## Fe$_{2}$Bi$_{2}$O$_{5}$ (010) [Pna2$_{1}$, #33]
ML-r2SCAN+U results
surface energy: 0.54 J/m²